Estimates, from a fitted model

For each compound: ML-estimated heat of formation [eV/atom]; ML-estimated bulk modulus [GPa]; ML-estimated average volume per atom [Å³]; ML-estimated Young modulus [GPa]
Be3As2 = -0.28 80 14.3 130
Hf0.7Y0.3O1.909 = -3.89 170 12.1 240
AgCu2Rb4BrCl8 = -1.48 20 28 22
Ga2Li8O7 = -2.26 80 9.7 130
Ni0.4Sr0.6O = -2.31 110 14.1 150
SnRb9K5Sb3As3 = -0.52 15 41 18
BiO0.9Te0.1I = -0.91 35 26 44
Au4Yb3 = -0.82 80 22 67
Pt4Mg = -0.43 220 15.1 210
BaSiS3 = -1.65 30 26 39
BiSBr0.87Cl0.13 = -0.59 27 27 34
Li7PS6 = -1.28 35 17.3 50
NbS4 (C2/c) = -0.71 20 22 32
Tb4SiO4 = -3.07 110 17.2 150
AgNaTe = -0.60 32 26 33
Nb6Yb3Ge18C5 = -0.38 130 16.1 180